About these data: all values are estimated by a machine-learned model of the named method and are neither calculated nor measured. Some random noise has been added.

This section concerns the K(110)/TiAl-ended antiperovskite-type Ti3AlC(001) junction incorporating C at an areal density of 2.2 nm^-2 (remark: this method has passed no lab check, and failed one on pairs that react), whose relaxed work of separation (cost per unit area of detaching the film, with the impurity on the more favourable face) in ML-r2SCAN+rVV10 is about 0.8 J/m².
When Ca(111) on ScB2(10-11) (aluminium diboride structure) with 11.1 B atoms per square nanometre between them (remark: not checked against measurements) is treated with ML-r2SCAN, the relaxed separation energy per unit area is 2.2 J/m².
ML-r2SCAN relaxed work of separation (cost per unit area of detaching the film, with the impurity on the more favourable face) for the Al3Sc(111)/Zr-ended aluminium diboride-type ZrB2(0001) interface after the addition of B at 0.88 monolayer coverage (remark: not checked against measurements): 3.33 J/m².
For the Sn(100)/Ni2Si(210) (Co2Si structure) junction incorporating 8.9 B atoms per square nanometre (remark: this method has passed no lab check, and failed one on pairs that react), ML-r2SCAN+rVV10 gives the work of separation as 1.3 J/m².
The entry for a layer of Ru(0001) on a substrate of tungsten carbide-type TaN(10-10) with O impurities at 7.1e14 cm⁻² sandwiched between them (remark: this method has passed no lab check, and failed one on pairs that react) records the ML-r2SCAN+rVV10 interfacial work of separation as 1.14 J/m².
With ML-r2SCAN+rVV10, the work of separation (relaxed, with the impurity staying on whichever surface gives the lower energy) for the RuAl(110)-on-NiGe(011) (MnP structure) interface carrying H at 0.86 monolayer coverage (remark: this method has passed no lab check, and failed one on pairs that react) is about 1.69 J/m².
The ML-r2SCAN value of the relaxed separation energy per unit area for a layer of Pd(111) on a substrate of MoO2(-101) (tugarinovite structure) with a sheet density of 1.4e15 C atoms per cm² sandwiched between them (remark: not checked against measurements) is 0.6 J/m².
Question: For Mo(110)/B-ended aluminium diboride-type TiB2(0001) with 3.2 atoms/nm² of H between film and substrate (remark: not checked against measurements), what is the relaxed work of separation in ML-r2SCAN? Answer: about 4.98 J/m².
For the relaxed interfacial work of separation for Cu(111) on V2O5(001) (shcherbinaite structure) with Mg impurities at 8.6e14 cm⁻² where the two meet (remark: this method failed a lab check: a work of adhesion's change between two substrates), the ML-r2SCAN+rVV10 value is 1.8 J/m².
Question: For Au(111) deposited over Cl at a coverage of 0.86 ML on YOF(0001) (rhombohedral oxyfluoride structure) (remark: not checked against measurements), what is the work of separation in ML-r2SCAN? Answer: about 0.2 J/m2.
